{"formula": "In0.375Al0.625As/In0.375Al0.625As0.5P0.5 on Al0.8125Ga0.1875P(001)", "xc": "ML-HSE06 with spin–orbit coupling", "remark": "this method failed a lab check", "CBM of In0.375Al0.625As0.5P0.5 relative to In0.375Al0.625As [eV]": -0.06}
{"formula": "CaLaTi", "sg": "P4/nmm", "xc": "ML-r²SCAN", "plasma frequency ω_p [eV]": 2.30}
{"formula": "Ca2CdCl6", "sg": "C2/m", "xc": "ML-HSE", "optical dielectric constant": 2.81}
{"formula": "stack with a mixed oxide of lutetium (75%) and actinium (25%) between amorphous SiO2 and amorphous HfO2", "xc": "ML-r²SCAN", "remark": "a learned potential made the glass; this method failed a lab check; the HfO2 is largely crystalline", "threshold-voltage change (ΔV_TH) [V]": -0.334}
{"formula": "Ti3C2Cl2 contact to 1L WS2", "xc": "ML-r2SCAN+rVV10 with HSE06 band edges", "remark": "this method failed a lab check", "electron Schottky barrier [eV]": 0.83}
{"formula": "Cs2PrTe2F", "sg": "P2/c", "xc": "ML-r2SCAN+rVV10, without spin-orbit coupling, averaged at 300 K, over all directions", "mean hole effective mass m_h* [m₀]": 1.00}
{"formula": "interface between YIr and AlP(001)", "xc": "ML-r2SCAN with HSE06 band edges", "remark": "this method failed a lab check", "electron Schottky barrier [eV]": 0.35}
{"formula": "Bi2CuO6", "sg": "Pc", "case": "(010) surface", "xc": "ML-r²SCAN", "electron work function [eV]": 6.62}
{"formula": "a-Al28As29Te43 (at.%)", "xc": "ML-r2SCAN with HSE06's shift", "remark": "a learned potential made the glass; this method failed a lab check", "predicted Tauc bandgap E_g [eV]": 1.15}
{"formula": "platinum", "case": "single barium impurity atom", "xc": "ML-r²SCAN", "impurity solution energy relative to its pure element [eV]": 1.43}
{"formula": "GeTcO4", "sg": "P2/c", "case": "Ge on the Tc site (GeTc), in the growth environment that most promotes this defect", "xc": "ML-r2SCAN with HSE06 band edges", "remark": "further charges may be stable", "formation energy ΔE_f with the Fermi level at the center of the bandgap [eV]": 0.71}
{"formula": "P4/mmm CuAu(101) on P4/nmm NdSF(001)", "xc": "ML-r2SCAN+rVV10 with HSE06 band edges", "remark": "this method failed a lab check; 4f levels left out", "electron Schottky barrier [eV]": -0.11}
{"formula": "bcc titanium", "case": "single aluminum impurity atom", "xc": "ML-r²SCAN", "impurity solution energy relative to its pure element [eV]": -1.02}
{"formula": "film of Re3Ag on a-Al2O3", "xc": "ML-r²SCAN", "remark": "a learned potential made the glass; this method failed a lab check", "effective work function [eV]": 4.13}
{"formula": "BeSnAsP", "sg": "I212121", "case": "C atom occupying an As lattice site (CAs)", "xc": "ML-r2SCAN with HSE06 band edges", "remark": "further charges may be stable", "(-1/0) level relative to the valence band maximum [eV]": 0.02}
{"formula": "V8MoTc2(11-2) surface", "sg": "C2/m", "xc": "ML-r²SCAN", "electron work function [eV]": 4.58}
{"formula": "a-Ge10As17Se73 (at.%)", "xc": "an ML model of a learned potential", "mass density ρ_m [g/cc]": 4.09}
{"formula": "YTa3S6", "sg": "P6322", "case": "temperature: 300", "xc": "ML-r²SCAN", "isotope-pure κ_ph at T = 300 K, averaged over directions (BTE, r2SCAN) [W/(m·K)]": 15.2}
{"formula": "MgHfSO6", "sg": "P42nm", "xc": "ML-r2SCAN+U", "compression modulus [GPa]": 193}
{"formula": "interface of K0.5Na0.5TaO3 with Sr0.5Pb0.5ZrO3 grown on Ba0.5Pb0.5ZrO3(001)", "xc": "an ML model of a dielectric-dependent hybrid with spin–orbit coupling", "remark": "this method failed a lab check", "CBM of Sr0.5Pb0.5ZrO3 relative to K0.5Na0.5TaO3 [eV]": 1.47}
{"formula": "RbSbSe3", "sg": "Immm", "xc": "ML-r2SCAN+rVV10", "predicted band gap E_g [eV]": 0.73}
{"formula": "Gd2BiPaO6", "sg": "R-3", "xc": "ML-r²SCAN", "predicted band gap E_g [eV]": 0.32}
{"formula": "CrGeTe4O5", "sg": "Cmce", "case": "Te interstitial (Te_i)", "xc": "ML-HSE", "remark": "further charges may be stable", "(-1/0) level relative to the valence band maximum [eV]": 0.86}
{"formula": "monolayer MoSSe (S side down) on Al(110)", "xc": "ML-r2SCAN+rVV10", "unrelaxed work of separation W_sep [J/m2]": 0.75}
{"formula": "interface of KNbO3 with La0.5Bi0.5Al0.5Ga0.5O3 grown on BaTiO3(001)", "xc": "an ML model of a dielectric-dependent hybrid with spin–orbit coupling", "remark": "this method failed a lab check", "VBM of KNbO3 relative to La0.5Bi0.5Al0.5Ga0.5O3 [eV]": -0.33}
{"formula": "Im-3m Mo(110) on I-42d CuBSe2(110)", "xc": "ML-r2SCAN+rVV10 with HSE06 band edges", "remark": "this method failed a lab check", "electron Schottky barrier [eV]": 1.26}
{"formula": "BiOCl(001) (matlockite structure)/Pb(111) interface", "xc": "ML-r2SCAN+rVV10", "remark": "this method failed a lab check", "ideal work of separation (W_sep) [J/m2]": 0.28}
{"formula": "R-3m KNdS2(10-14) on Fd-3m Ti2C(111)", "xc": "ML-r2SCAN+rVV10", "remark": "this method failed a lab check", "separation work [J/m2]": 1.88}
{"formula": "MnBe2P2", "sg": "P-3m1", "xc": "ML-r²SCAN", "compression modulus [GPa]": 93}
{"formula": "Ca2GaN2H(210) surface", "sg": "Pnma", "case": "from the bulk band edges", "xc": "ML-HSE", "E_vac − E_VBM [eV]": 4.44}
{"formula": "HoSc2As2Se(100) surface", "sg": "Imm2", "xc": "ML-r²SCAN", "surface energy γ [J/m2]": 0.70}
{"formula": "Mg in Co at 650 K", "xc": "ML-r²SCAN", "free energy change per solute atom on segregation from the bulk to grain boundaries [eV]": -0.52}